Crystal; Symmetry; System; Method; Enthalpy of solution from the pure element [eV]
Ag; P63/mmc, No. 194; dilute Zr solute; ML-r2SCAN; 0.44